Compound, Space group, System, Method, Remark, Result
Si in Pd at 550 K, -, -, ML-r2SCAN, -, Gibbs free energy of grain boundary segregation -0.94 eV
hexagonal B1 N1, P63mc, H_i center, ML-HSE06, further charges may be stable, donor level (+/0) above E_v 3.70 eV
orthorhombic Ir14 Ni18 Rh27 Zn21, Fmm2, -, ML-r2SCAN, -, G 92 GPa
hexagonal Mg1 Se6 Ta3, P6322, (0001) surface plane, ML-r2SCAN+rVV10, -, surface energy γ 0.65 J m⁻²